Neural-network predictions

Q: What does ML-r2SCAN+U give for SrCoTi2O6 in P4/m?
A: The E_form is -2.97 eV atom⁻¹.